# Output of a DFT surrogate for possibly hypothetical materials

crystal, symmetry, method, estimated band gap [eV]
BaGa2O4, P6_3, ML-G0W0 with spin-orbit coupling, 5.72